# Properties predicted by machine learning (not simulated directly)

We ran ML-r2SCAN+rVV10 with HSE06 band edges on CuAu(101) on LiNbO3(11−20) (lithium niobate structure) and found that its φBn is 1.0 eV.

When AcAlNpO6 in P312 is calculated with ML-r2SCAN meta-GGA, the me* is 16 m_e.

When HfMo5SO16 in Pnma is calculated with ML-r2SCAN+U, with HSE06's ε∞, the low-frequency dielectric constant is 13.

We ran ML-r2SCAN meta-GGA on La2PdAg2 in Amm2 and found that its formation energy from the elements is -0.5 eV per atom.

We ran ML-r2SCAN meta-GGA on RbInSnF6 in C2/c and found that its hole effective mass is 5 m_e.

We ran ML-r2SCAN meta-GGA on W2OsRh3 in P2/c and found that its formation energy from the elements is -0.1 eV per atom.

When melt-quenched amorphous 51.5La2O3–28.8SnO2–19.7HfO2 (mol%) is calculated with ML-r2SCAN+rVV10 (remark: a learned potential made the glass), the Young's modulus (Y) is 91 GPa.

We ran ML-r2SCAN+rVV10 on a bilayer of PtBi2Se4 (remark: this method failed a lab check) and found that its work of separation W_sep is 0.37 J/m2.

When SrB4W4Se8S7 in P-1 is calculated with ML-r2SCAN meta-GGA (remark: without LO-TO splitting), the ω_max(Γ) is 825 cm⁻¹.

When Ca3Co2Sn4 in C2/m is calculated with ML-r2SCAN meta-GGA, the modulus of rigidity is 30 GPa.

We ran an ML model of a dielectric-dependent hybrid with spin–orbit coupling on LaSc0.25In0.75O3/La0.5Bi0.5LuO3, pseudomorphic on KTaO3(001) (remark: this method failed a lab check) and found that its Ev(LaSc0.25In0.75O3) - Ev(La0.5Bi0.5LuO3) is -0.9 eV.

We ran ML-r2SCAN with HSE06 band edges on a V_N center in Be4ZrN4 in P4/nbm (remark: further charges may be stable) and found that its charge-state transition level (0/-) referenced to the VBM is 3.1 eV.